These calculated values have been blurred a little, so none is exact

crystal, symmetry, case, functional, (+2/0) transition level below the conduction band [eV]
wurtzite zinc oxide, #186, defect pair of oxygen-site nitrogen and zinc-site copper, approximate HSE06, 1.94